Estimates for ideal, clean interfaces

With ML-predicted r²SCAN+rVV10, we obtain for Ti5Si4(001) on top of InGaSb2(100) [zincblende (110)] (remark: this method failed a lab check: work of separation) an ideal work of separation (W_sep) of 1.89 J m⁻².

Calculations on AlSb(100) on top of ZrS3(001) with ML-predicted r²SCAN+rVV10 yield an ideal work of separation (W_sep) of 0.33 J m⁻².

With ML-predicted r²SCAN+rVV10, we obtain for Sr(001) on LaPO4(010) (monazite structure) (remark: this method failed a lab check: a work of adhesion's change between two substrates) a separation work of 0.64 J m⁻².

Calculations on Fd-3m HfW2(110) on R32 Ni3Se2(01-12) with ML-predicted r²SCAN+rVV10 yield an ideal work of separation (W_sep) of 3.81 J m⁻².

Calculations on LaNbO4(010) on top of ZrGeTe4(010) with ML-predicted r²SCAN+rVV10 yield an ideal work of separation (W_sep) of 0.29 J m⁻².

Calculations on Li(100) on top of SrCaSn(100) with ML-predicted r²SCAN+rVV10 (remark: this method failed a lab check: work of separation) yield an ideal work of separation (W_sep) of 0.91 J m⁻².

Calculations on Pt2Si(112) on top of VB(010) with ML-predicted r²SCAN+rVV10 yield an ideal work of separation (W_sep) of 3.96 J m⁻².

Calculations on Fd-3m HfW2(111) on Fm-3m Li2S(111) with ML-predicted r²SCAN+rVV10 (remark: this method failed a lab check: work of separation) yield an ideal work of separation (W_sep) of 1.16 J m⁻².